About these data: all values are estimated by a machine-learned model of the named method and are neither calculated nor measured. Some random noise has been added.

Evaluating the binding energy (positive if they attract) (between neutral defects) for C on Ga's site next to Sb on As's site in zinc-blende GaAs (F-43m) with ML-HSE06 gives 0.4 eV.
Here the binding energy (positive if they attract) (between neutral defects) for the Zn_Si-Ruᵢ associate in Si₂N₂O (Cmc2₁) is given by ML-HSE06 as 5.9 eV.
When V_O-As_Cu in cuprite (dicopper oxide) is treated with ML-HSE06, the E_bind (neutral defects, isolated defects minus complex) is 2.2 eV.
For the B_{Hf}-Co_{Zr} associate in ordered Hf0.5Zr0.5O2 (Pc, #7, an ordered alloy), ML-HSE06 gives the association energy (positive means attraction) for neutral pair from neutral constituents as 0.7 eV.
For a pair made of the oxygen interstitial and the zirconium interstitial in 4H-silicon carbide, the ML-HSE06 Eb for neutral defects (positive means attraction) is 2.3 eV.
With the ML-HSE06 functional, the binding energy (positive if they attract) (between neutral defects) for a nearest-neighbor Liᵢ–Wᵢ pair in cubic Y₂O₃ works out to about 0.5 eV.
Q: What is the ML-HSE06 binding energy (positive if they attract) (between neutral defects) for a bromine–zinc defect pair (Br_{S}–Zn_{i}) in zinc blende ZnS? A: -0.34 eV.
Modelling Bi on Ge's site next to P on O's site in rutile GeO2 (P42/mnm) with ML-HSE06, one finds that the binding energy for neutral defects (energy cost of separating the pair) is 2.9 eV.
ML-HSE06 predicts the binding energy (positive if they attract) (between neutral defects) for vanadium on Mg's site next to interstitial Nb in MgO (Fm-3m) to be about 4.8 eV.
Evaluating the binding energy E$_{b}$ (isolated defects minus complex) for neutral pair from neutral constituents for In on Y's site next to interstitial Fe in cubic Y2O3 (Ia-3) with ML-HSE06 gives about 0.8 eV.
